Task: estimate the ML-r²SCAN result for Cs$_{4}$GeS$_{4}$ (Cc).
Answer: electronic permittivity by r2SCAN 3.44

Task: estimate the ML-r2SCAN+U result for Co$_{3}$(C$_{2}$O$_{4}$)(SO$_{3}$)$_{2}$ (C2/m) (evaluated at temperature T = 300 K).
Answer: isotopically pure lattice thermal conductivity 2.97 W/(m K)

Q: What does ML-r2SCAN+rVV10 give for a-GeSiSe (atomic ratio Ge:Si:Se = 22:18:60) (remark: a learned potential made the glass)?
A: The formation energy is -0.27 eV/atom.

Q: What does ML-r2SCAN+U give for lanthanum cobalt aluminum oxide (LaCo$_{2}$AlO$_{5}$) (I$\bar{4}$m2) (evaluated at temperature T = 300 K)?
A: The isotopically pure lattice thermal conductivity is 3.6 W/(m K).

Task: estimate the ML-r²SCAN result for crystalline Pb$_{3}$TaN$_{4}$ on amorphous Al$_{2}$O$_{3}$ (remark: a learned potential made the glass; this method failed a lab check).
Answer: effective work function 4.13 eV

Task: estimate the ML-r²SCAN result for amorphous Te64Zr20Nb16 oxide (remark: a learned potential made the glass).
Answer: static dielectric constant 21.1

Q: What does ML-r²SCAN give for a neutral $\mathrm{Vac_{S}}$ center in AgCuSiS$_{2}$ (Cmc2$_{1}$) (S-rich conditions)?
A: The formation energy is 2.12 eV.

Task: estimate the ML-HSE06 + spin-orbit coupling result for InP/Al$_{0.6875}$Ga$_{0.3125}$As$_{0.625}$Sb$_{0.375}$, pseudomorphic on GaSb(001) (remark: this method failed a lab check).
Answer: hole barrier from the first layer into the second -0.41 eV

Q: What does ML-r2SCAN+rVV10 give for a graphite contact to monolayer TiS$_{3}$?
A: The unrelaxed work of separation is 0.33 J/m².

Q: What does ML-r2SCAN+rVV10 with HSE06 band edges give for a $\mathrm{La_{Ca}}$ center in ordered Sr$_{0.5}$Ca$_{0.5}$Se (P4/nmm) (in the growth environment that most promotes this defect) (remark: further charges may be stable)?
A: The formation energy with Fermi level in mid gap is -0.83 eV.

Task: estimate the ML-r²SCAN result for Br in Ti at 850 K.
Answer: free energy of segregation to grain boundaries -0.53 eV

Q: What does ML-r2SCAN+rVV10 with HSE06 band edges give for HfO$_{2}$(110) [Fm$\bar{3}$m] with a GaSb(110) [F$\bar{4}$3m] overlayer, coincidence cell 3?
A: The valence offset (film less substrate) is 3.61 eV.

Q: What does ML-HSE give for a-SiSbSe (atomic ratio Si:Sb:Se = 16:4:80) (remark: a learned potential made the glass)?
A: The estimated gap without tail states is 2.35 eV.

Q: What does ML-r²SCAN give for crystalline AgIr on amorphous Al2O3 with 2 O/nm² between them (remark: a learned potential made the glass)?
A: The unrelaxed work of separation is 1.66 J/m².

Q: What does ML-r²SCAN give for Y$_{24}$Si$_{7}$C (Pm)?
A: The phonon-limited resistivity at 300 K is 243 μΩ cm.

Q: What does ML-HSE06 + spin-orbit coupling give for In$_{x}$Ga$_{1-x}$As (x = 0.4375)/Hg$_{x}$Zn$_{1-x}$Se (x = 0.3125), pseudomorphic on AlAs$_{0.5625}$P$_{0.4375}$(001) (remark: this method failed a lab check)?
A: The hole barrier from the first layer into the second is 0.66 eV.

Task: estimate the ML-HSE result for a neutral $\mathrm{Vac_{Te}}$ center in Sc$_{2}$CuSiTe$_{4}$ (P$\bar{3}$m1) (Te-rich conditions).
Answer: formation energy 2.41 eV

Q: What does ML-r2SCAN+rVV10 give for amorphous Nb77As23 oxide (remark: a learned potential made the glass)?
A: The density is 4.09 g/cm³.

Task: estimate the ML-r2SCAN+rVV10 result for the PtSi(210)/Pb(001) interface (remark: this method failed a lab check).
Answer: work of separation 1.36 J/m²

Q: What does ML-r2SCAN+rVV10 with HSE06 band edges give for K$_{2}$HgO$_{2}$(101) [I4/mmm] with a BaZrO$_{3}$(100) [Pm$\bar{3}$m] overlayer?
A: The valence offset (film less substrate) is 0.62 eV.

Task: estimate the ML-DD-r2SCANH with spin-orbit coupling result for sodium cerium silver selenide (Na$_{3}$Ce$_{2}$AgSe$_{6}$) (C2/m).
Answer: estimated band gap 1.56 eV

Q: What does ML-RPBE give for the (130) surface of CaCu$_{3}$Zn$_{2}$ intermetallic (Cmcm)?
A: The adsorption energy of N by RPBE is 0.16 eV.

Task: estimate the ML-r²SCAN result for SrRuSF$_{4}$ (Pbcm).
Answer: hole mass 6.5 m_e

Q: What does ML-r²SCAN give for Ba$_{2}$CaAg intermetallic (Cmcm)?
A: The bulk modulus is 14.5 GPa.